{"formula": "Ba8PdAs5", "sg": "I-4", "xc": "ML-r2SCAN+rVV10", "formation energy with spin-orbit coupling [eV/atom]": -1.3}